# Predictions of a model fitted to DFT for materials that may not exist

ML-DFT-r2SCAN predicts that Mg4Pt2SiTi (space group C2/m) has a ν of 0.298.
ML-r2SCAN+rVV10 shifted to the HSE06 gap gives C18H20Cd2N10O12 (space group P-1) an α_direct at λ = 589 nm of 0.0 per μm.
ML-r2SCAN shifted to the HSE06 gap predicts that CaAgTeF (space group P4/nmm, tetragonal) has an Abbe coefficient of 9.0.
ML-r2SCAN+rVV10 predicts that amorphous (In2O3)0.429(HfO2)0.571 (remark: a learned potential made the glass) has an average coordination number of the cations of 5.90.